Estimates, from a fitted model

ML-estimated hardness [GPa]:
ErLiSi is 4.8
MnOs2Au is 4.9
Ag3Al2O7P is 5.3
SrCu9.91Al2.09 is 6.5
Sm4IrCd0.98Mg0.02 is 2.7
PdAsTe is 5.1
Pt0.92Rh0.08 (Fm-3m) is 0.9
Br6O3Sc4 is 2.5
Se5Y2Zr is 3.2
Pt4Tm3 is 5.1
AgAlSSe (I-42d) is 2.1
OP2Ti2 (Cmc21) is 6.9
Cl5Cs3Pd is 0.74
AsGa6 is 3.1
Al4Co3 is 12
BiLi2Pt is 1.7
BaSc2In2SnS9 is 3.1
B2La is 12
Pt2.96Rh3.04 is 0.76
Mg2AlSi is 4.4
Ag3AsS2.97O0.03 is 1.0
CrIn2Sb4 is 2.3
B2CCo5 is 11
CGe2S is 5.2
CaCu3O12Sn4 is 12
Nb3NiS10 (P21/m) is 3.6
Cl3N is 0.53
CaCeBi is 2.2
MnTaZr is 7.9
O6Y (Pm-3m) is 2.6
BiMg is 1.0
YTaN4 (Pbam) is 15